- Tl (0001) on a CaF2 (110) substrate: ML-r2SCAN+rVV10 (remark: this method failed a lab check) separation work 0.36 J m⁻²
- Rh3MgCs3 (Fm-3m, No. 225), (100) surface: ML-r²SCAN electron work function 1.85 eV
- ScBr3 (2L): ML-r2SCAN+rVV10 (remark: this method failed a lab check) work of adhesion (Wad) 0.179 J m⁻²
- BiTa2Gd4B3O16 (Cm, No. 8): ML-HSE predicted electronic band gap 1.64 eV
- Ru4Ta3Zr (Pmmm, No. 47), (100) surface: an ML model of the study of adsorption in HSE06 (starting from r2SCAN+rVV10's structures) OH adsorption energy (HSE06) -1.85 eV
- RhBaGe3 (I4mm, No. 107), neutral barium vacancy (V_Ba), Ba-rich conditions: ML-r²SCAN ΔEf 3.96 eV
- Zn17Dy2 (P63/mmc, No. 194): ML-r²SCAN formation energy from the elements -0.28 eV/atom
- FePaAsC (P4/nmm, No. 129): ML-r²SCAN (remark: without LO-TO splitting) top zone-centre optical mode 640 cm⁻¹
- SnGa2HgAs4 (I-4, No. 82): ML-r²SCAN G 34.3 GPa
- Ru4Lu3 (R-3, No. 148), (10-11) surface: ML-r2SCAN+rVV10 surface energy γ 2.10 J m⁻²
- NiSi2 (111)/monolayer h-BN contact: ML-r2SCAN+rVV10 with HSE06 band edges (remark: this method failed a lab check) n-type Schottky barrier 3.20 eV
- HgxZn1−xSe (x = 0.375)–AlAs1−xSbx (x = 0.8125) heterointerface on a (001) InP substrate: ML-HSE06 + SOC (remark: this method failed a lab check) valence band step from AlAs0.1875Sb0.8125 to Hg0.375Zn0.625Se -0.89 eV
- melt-quenched amorphous Al–Hf–Ga–Nb–O (15.2 at.% Al, 9 at.% Hf, 6.9 at.% Ga, 5.1 at.% Nb and 63.8 at.% O): ML-r2SCAN with HSE06's shift (remark: a learned potential made the glass; this method failed a lab check) predicted Tauc bandgap Eg 4.49 eV
- SrK2P4O12 (I-4, No. 82), barium atom occupying a potassium lattice site (Ba_K), at the defect's most favorable μ limit: ML-r2SCAN with HSE06 band edges (remark: further charges may be stable) formation energy (EF = Eg/2) 0.20 eV
- ZnSe/In0.25Al0.75P on Zn0.625Mg0.375Se(001): ML-HSE06 + SOC (remark: this method failed a lab check) conduction band step from ZnSe to In0.25Al0.75P -0.06 eV
- IrSn2 on Ge(110): ML-r²SCAN interfacial energy per unit area (γ_int) 0.77 J m⁻²